Within ML-r2SCAN+rVV10 with HSE06 band edges, Dy on the Cd site in tetragonal Cd4TeSeO2 (space group I-42m, no. 121) (remark: further charges may be stable; 4f levels left out) is found to have a transition level ε(0/+) measured from the VBM of 0.76 eV. Al on the Cu site in α-CuAlCl4 was studied in ML-r2SCAN with HSE06 band edges (remark: further charges may be stable), where its transition level ε(0/+) measured from the VBM equals 1.91 eV. Within ML-r2SCAN with HSE06 band edges, Mn on Ca's site in Ba2CaTeO6 (space group Fm-3m) (remark: further charges may be stable) is found to have a transition level ε(0/+) measured from the VBM of 2.33 eV. S on Hg's site in La6HgGe2S14 (space group P3) was studied in ML-r2SCAN+rVV10 with HSE06 band edges (remark: further charges may be stable), where its transition level ε(0/+) measured from the VBM equals 0.71 eV. Within ML-HSE06, interstitial Se in monoclinic HgGa2Se3 (space group P2_1/m, no. 11) (remark: further charges may be stable) is found to have a transition level ε(0/+) measured from the VBM of 0.32 eV. Within ML-DD-RSH-CAM, Cl on S's site in Rb2S2 (space group P-62m) (remark: further charges may be stable) is found to have a transition level ε(0/+) measured from the VBM of 1.62 eV. Cl on the O site in lithium niobite (LiNbO2) was studied in ML-r2SCAN with HSE06 band edges (remark: further charges may be stable), where its transition level ε(0/+) measured from the VBM equals 1.63 eV. Within ML-DD-RSH-CAM, the H interstitial in trigonal MgZn2N2 (space group P-3m1, no. 164) (remark: further charges may be stable) is found to have a transition level ε(0/+) measured from the VBM of 1.64 eV. Within ML-HSE06, S on O's site in BaCO3 (space group Pmmn) (remark: further charges may be stable) is found to have a transition level ε(0/+) measured from the VBM of 0.87 eV. Interstitial H in In2S3 (space group I41/amd) was studied in ML-HSE06 (remark: further charges may be stable), where its transition level ε(0/+) measured from the VBM equals 1.86 eV. Within ML-r2SCAN with HSE06 band edges, In on Cd's site in Cd(HF)(AsF6)2 (space group P21/c) (remark: further charges may be stable) is found to have a transition level ε(0/+) measured from the VBM of 5.64 eV. Within ML-HSE06, Hf on the La site in orthorhombic BaLaCuTe3 (space group Pnma, no. 62) (remark: further charges may be stable) is found to have a transition level ε(0/+) measured from the VBM of 1.20 eV. Within ML-HSE06, Al on the Zn site in orthorhombic ordered Cd0.75Zn0.25O (space group Pmn2_1, no. 31) (remark: further charges may be stable) is found to have a transition level ε(0/+) measured from the VBM of 1.30 eV. Within ML-HSE06, Si on the vanadium site in orthorhombic V2O5 (space group Pmmn, no. 59) (remark: further charges may be stable) is found to have a transition level ε(0/+) measured from the VBM of 1.69 eV. Cl on the S site in tetragonal GeS2 (space group I-42d, no. 122) was studied in ML-r2SCAN with HSE06 band edges (remark: further charges may be stable), where its transition level ε(0/+) measured from the VBM equals 2.09 eV. A missing Fr atom in hexagonal Fr2CeSi3O9 (space group P6_3/m, no. 176) was studied in ML-DD-RSH-CAM (remark: further charges may be stable), where its transition level ε(0/+) measured from the VBM equals 1.29 eV.